## Ba<sub>6</sub>Hf<sub>4</sub>InSbS<sub>17</sub> (Cc, #9)
ML-r2SCAN+rVV10 results
static ε<sub>r</sub>: 29.6

## KGe3AsP2 (Pmc21)
ML-r2SCAN and r2SCAN+rVV10 results
static ε<sub>r</sub>: 10.1

## Mg2SrSiN4 (I4/mmm)
ML-r2SCANh results
static ε<sub>r</sub>: 15.9

## Tl<sub>6</sub>TeI<sub>4</sub> (Cm, #8)
ML-r2SCAN and r2SCAN+rVV10 results
static ε<sub>r</sub>: 19.1

## CdTe (cadmium telluride) (Pa-3, #205)
ML-hybrid DFT (HSE06) results
static ε<sub>r</sub>: 15.4

## Li<sub>3</sub>Mg<sub>2</sub>NbN<sub>4</sub> (C2/c, #15)
ML-hybrid DFT (HSE06) results
static ε<sub>r</sub>: 12.1

## Zn<sub>2</sub>GaO<sub>2</sub>(BO<sub>3</sub>) (Pbam, #55)
ML-DFT (r2SCAN) results
static ε<sub>r</sub>: 11.3

## Ba<sub>2</sub>Sc<sub>2</sub>Se<sub>5</sub> (Ima2, #46)
ML-r2SCAN+rVV10 results
static ε<sub>r</sub>: 15.2